Machine-learning estimates, not calculations

| Formula | Space group | System | Functional | Remark | Result |
|---|---|---|---|---|---|
| monoclinic HfO₂ | #14 | Re-H pair (Re_Hf–Hᵢ) | estimated HSE06 hybrid DFT | shallow levels aren't counted | (2-/3-) thermodynamic transition level above the valence band edge 5.53 eV |
| SiC | P63mc | Bi migration by the vacancy mechanism, 4H, on C's site, paired with a vacancy of C, charge -2 | surrogate HSE06 hybrid DFT | - | migration barrier 4.25 eV |